ML-r2SCAN+rVV10 predicts that amorphous Hf97Y3 oxide (remark: a learned potential made the glass) has an E_form of -3.73 eV per atom.
ML-r2SCAN predicts that W0.65Zr0.23Ta0.12 metallic glass (remark: a learned potential made the glass) has an E_form of 0.32 eV per atom.